Estimates for ideal, clean interfaces

| Compound | Method | Remark | Result |
|---|---|---|---|
| VIr3 (100) on a ZnGeP2 (100) substrate | ML-r²SCAN+rVV10 | this method failed a lab check: work of separation | work of separation per unit area 3.55 J/m^2 |
| LaOCl (001) covered by Sr (001) | ML-r²SCAN+rVV10 | this method failed a lab check: a work of adhesion's change between two substrates | interface separation energy 0.36 J/m^2 |
| Si (111) on a KNdTe2 (0001) substrate | ML-r²SCAN+rVV10 | - | work of separation per unit area 0.39 J/m^2 |
| SrRuO3 (010) on a Mo2N (001) substrate | ML-r²SCAN+rVV10 | - | work of separation per unit area 3.22 J/m^2 |